Formula, Space group, System, Functional, Remark, Transition level above valence band (+1/0) [eV]
tetragonal lithium copper oxide (LiCuO), I4/mmm, Zn substitutional on Cu (Zn_Cu), ML-HSE06 hybrid DFT, further charges may be stable, 1.57
Rb2As3, Fmmm, interstitial As, ML-HSE06 hybrid DFT, further charges may be stable, 0.18
monoclinic lithium tantalum oxide (LiTa3O8), C2/c, Ti substitutional on Ta (Ti_Ta), ML-DD-RSH-CAM, further charges may be stable, 1.56
Cd2TeSe, P3m1, In on Cd's site, ML-HSE06 hybrid DFT, further charges may be stable, 1.09
PrZn3Hg4Ge2P11, Pnma, P vacancy, ML-HSE06 hybrid DFT, further charges may be stable; 4f levels left out, 0.49
monoclinic ordered LaSc2.25Ga0.75N4, P21, H interstitial (H_i), ML-DD-RSH-CAM, further charges may be stable, 2.12
Y2WO6, P212121, interstitial H, ML-DD-RSH-CAM, further charges may be stable, 4.72
InGa7O12, P-1, interstitial H, ML-DD-RSH-CAM, further charges may be stable, 5.39
tetragonal silver beryllium tin telluride (Ag2BeSnTe4), I-4, Sb substitutional on Te (Sb_Te), ML-HSE06 hybrid DFT, further charges may be stable, 0.01
tetragonal silver copper indium sulfide (AgCuIn2S4), I-42m, native S interstitial (S_i), ML-HSE06 hybrid DFT, further charges may be stable, 0.28
TiGeO4, Cmmm, V on Ti's site, ML-HSE06 hybrid DFT, further charges may be stable, 1.16
monoclinic gallium aluminum sulfide (GaAlS3), C2/m, N substitutional on S (N_S), ML-HSE06 hybrid DFT, further charges may be stable, 0.48
monoclinic KTiCrIn5Te10, P2/m, Cr on the Te site (Cr_Te), ML-HSE06 hybrid DFT, further charges may be stable, 0.24
orthorhombic CsNbB2O6, Pmn21, W substitutional on Nb (W_Nb), ML-r2SCAN with HSE06 band edges, further charges may be stable, 3.96
TiGeSe4, I41/amd, interstitial Se, ML-r2SCAN with HSE06 band edges, further charges may be stable, 0.38
monoclinic yttrium tungsten oxide (Y2W4O15), P21/c, H interstitial (H_i), ML-HSE06 hybrid DFT, further charges may be stable, 4.08